# Approximate values from a learned model

formula & space group & functional & result \\
\hline
platinum iridium oxide Pt$_{3}$Ir$_{2}$O & Cmcm, #63 & ML-DFT (r2SCAN) & plasma frequency 4.9 eV \\
strontium zinc gallium silicide Sr$_{2}$Zn$_{4}$Ga$_{3}$Si & P-4m2, #115 & ML-DFT (r2SCAN) & plasma frequency 5.3 eV \\
Sr2MgCu3Sn4 & F-43m & ML-DFT (r2SCAN) & plasma frequency 4.8 eV \\
titanium niobium sulfide TiNb$_{4}$S$_{4}$ & P-1, #2 & ML-DFT (r2SCAN) & plasma frequency 2.1 eV \\
YbY$_{3}$Ta$_{2}$Pb intermetallic & P4/m, #83 & ML-DFT (r2SCAN) & plasma frequency 2.1 eV \\
CaMgPt$_{2}$Ga$_{2}$ intermetallic & P-3m1, #164 & ML-DFT (r2SCAN) & plasma frequency 6.1 eV \\
Nb2PbPd & P4/mmm & ML-DFT (r2SCAN) & plasma frequency 5.3 eV \\
Y$_{2}$Hf$_{3}$SiGe$_{3}$ & P6$_{3}$/mcm, #193 & ML-DFT (r2SCAN) & plasma frequency 2.7 eV \\
Y$_{9}$InCu$_{6}$ClO$_{20}$ & Fm-3m, #225 & ML-DFT (r2SCAN) & plasma frequency 0.9 eV \\
BaLa$_{2}$YNi$_{2}$O$_{9}$ & Cm, #8 & ML-r²SCAN+U & plasma frequency 2.0 eV \\
cobalt rhodium antimonide Co$_{3}$RhSb$_{4}$ & P2/m, #10 & ML-DFT (r2SCAN) & plasma frequency 3.7 eV \\
sodium copper selenide NaCuSe$_{2}$ & Cccm, #66 & ML-DFT (r2SCAN) & plasma frequency 2.5 eV \\
Ca$_{10}$Ge$_{6}$F & I-42m, #121 & ML-DFT (r2SCAN) & plasma frequency 1.3 eV \\
Ti$_{5}$Pt$_{6}$In intermetallic & Cmmm, #65 & ML-DFT (r2SCAN) & plasma frequency 3.5 eV \\
Sr4ZrSe5 & I4/m & ML-r²SCAN+rVV10 & plasma frequency 2.1 eV \\
FeIr$_{4}$Al$_{5}$ intermetallic & P4/mmm, #123 & ML-DFT (r2SCAN) & plasma frequency 3.8 eV \\
InBi$_{2}$Ir$_{6}$Ru$_{12}$W$_{3}$ & Amm2, #38 & ML-DFT (r2SCAN) & plasma frequency 3.2 eV \\
barium palladium zinc germanide BaPdZnGe$_{2}$ & I-4m2, #119 & ML-DFT (r2SCAN) & plasma frequency 4.7 eV \\
La3RuMg & P-1 & ML-DFT (r2SCAN) & plasma frequency 2.3 eV \\
In5C3 & P-3m1 & ML-DFT (r2SCAN) & plasma frequency 5.2 eV \\
RhTcAl intermetallic & P4/nmm, #129 & ML-DFT (r2SCAN) & r2SCAN plasma frequency 4.2 eV \\
hafnium niobium carbide Hf$_{3}$NbC & P2$_{1}$/m, #11 & ML-DFT (r2SCAN) & r2SCAN plasma frequency 2.8 eV \\
dysprosium zirconium nitride DyZr$_{3}$N$_{2}$ & Amm2, #38 & ML-r²SCAN, from the Fermi surface & average plasma frequency ω$_{p}$ 3.2 eV \\
SrAu$_{2}$Sn$_{2}$ intermetallic & C2/m, #12 & ML-DFT (r2SCAN) & plasma frequency 5.0 eV \\
Ba$_{8}$Pd$_{2}$In$_{3}$ intermetallic & C2/m, #12 & ML-DFT (r2SCAN) & plasma frequency 1.6 eV \\
LiYGa2Co & P-1 & ML-DFT (r2SCAN) & plasma frequency 2.4 eV \\
Mg2LaTiSe4 & P2/m & ML-r²SCAN+rVV10 & plasma frequency 1.5 eV \\
YSc$_{4}$VZnRh & Amm2, #38 & ML-DFT (r2SCAN) & plasma frequency 1.7 eV \\
B2 Cu1 Y2 & Cmmm, No. 65 & ML-DFT (r2SCAN) & plasma frequency 4.5 eV \\
Cu$_{12}$Sn$_{3}$Cd intermetallic & P4/mmm, #123 & ML-DFT (r2SCAN) & plasma frequency 7.6 eV \\
palladium phosphide Pd$_{5}$P$_{2}$ & Ibam, #72 & ML-DFT (r2SCAN) & plasma frequency 3.6 eV \\
La$_{3}$Mn$_{4}$FeMo$_{2}$Au$_{3}$ & C2/m, #12 & ML-DFT (r2SCAN) & plasma frequency 1.8 eV \\